| crystal | symmetry | system | theory | formation energy [eV] |
|---|---|---|---|---|
| Mg4TiN4 | P63mc | neutral Mg-site vacancy, Mg-rich | ML-r2SCAN meta-GGA | 5.1 |